# A fitted model's guesses for real and hypothetical materials

Task: estimate the ML-r2SCAN+rVV10 result for amorphous Ge32Cu28W21La19 oxide (remark: a learned potential made the glass).
Answer: Young's modulus 60 GPa

Task: estimate the ML-r2SCAN+rVV10 result for a-Te0.79S0.12La0.09 (remark: a learned potential made the glass).
Answer: Young's modulus 21.0 GPa

Task: estimate the ML-r²SCAN result for amorphous Fe60B30Hf10 (remark: a learned potential made the glass; the modulus is about 15% above a fully relaxed glass's).
Answer: Young's modulus 187 GPa

Q: What does ML-r2SCAN+rVV10 give for a-P0.5Al0.5O2 (remark: a learned potential made the glass)?
A: The Young's modulus is 72 GPa.

Q: What does ML-r2SCAN+rVV10 give for a-In0.47Sn0.31Al0.22O1.66 (remark: a learned potential made the glass)?
A: The Young's modulus is 121 GPa.

Task: estimate the ML-r2SCAN+rVV10 result for amorphous yttrium silicon aluminum oxynitride (Si/(Y+Si+Al) = 0.43, Al/(Y+Si+Al) = 0.13, N/(N+O) = 0.32) (remark: a learned potential made the glass).
Answer: Young's modulus 122 GPa

Task: estimate the ML-r2SCAN+rVV10 result for a-H0.65Fe0.35 (1.771 g/cc) (remark: a learned potential made the glass).
Answer: Young's modulus 100 GPa

Q: What does ML-r2SCAN+rVV10 give for a-Y0.58Si0.32Ca0.1O1.61 (remark: a learned potential made the glass)?
A: The Young's modulus is 98 GPa.

Q: What does ML-r2SCAN+rVV10 give for a-As0.37Se0.29Ge0.26Te0.08 (remark: a learned potential made the glass)?
A: The Young's modulus is 25.5 GPa.

Q: What does ML-r2SCAN+rVV10 give for amorphous Nb52Ti40Ge8 oxide (remark: a learned potential made the glass)?
A: The Young's modulus is 84 GPa.

Task: estimate the ML-r2SCAN+rVV10 result for amorphous Co55B45 oxynitride with 26% N (remark: a learned potential made the glass).
Answer: Young's modulus 86 GPa

Task: estimate the ML-r2SCAN+rVV10 result for a-Hf0.52Sr0.38Al0.1O1.57 (remark: a learned potential made the glass).
Answer: Young's modulus 94 GPa

Q: What does ML-r²SCAN give for Ti0.61Al0.32Zr0.07 amorphous alloy (remark: a learned potential made the glass; the modulus is about 15% above a fully relaxed glass's)?
A: The Young's modulus is 113 GPa.

Task: estimate the ML-r2SCAN+rVV10 result for Ga0.51Ba0.32Ge0.17 amorphous alloy (remark: a learned potential made the glass).
Answer: Young's modulus 41.7 GPa

Q: What does ML-r2SCAN+rVV10 give for a-Si0.52Sb0.19Se0.15S0.14 (remark: a learned potential made the glass)?
A: The Young's modulus is 46.7 GPa.

Task: estimate the ML-r2SCAN+rVV10 result for amorphous Si49Al32B19 oxynitride with 14% N (remark: a learned potential made the glass).
Answer: Young's modulus 91 GPa